Rough figures, taken from calculations and perturbed at random

monoclinic HfO2, Al_Hf-Sr_Hf pair
functional: approximate HSE06
remark: the host may rearrange around Al_Hf–Sr_Hf(+1); a lower state of Al_Hf–Sr_Hf(+1) may be missing; the host may rearrange around Al_Hf–Sr_Hf(0)
ε(+1/0) referenced to the valence band edge: 0.66 eV

4H-SiC (space group P63mc), vanadium (V, which isn't a vacancy) on Si's site next to interstitial F
functional: approximate HSE06 hybrid DFT
(0/-1) acceptor level above the valence band: 0.93 eV

HfZrO4 (space group Pc), Al substituting for Hf and Y at a site normally held by Hf on neighbouring sites, an ordered alloy
functional: approximate HSE06
remark: the host may rearrange around Al_Hf–Y_Hf(0)
(0/-2) level measured from the valence band maximum: 1.14 eV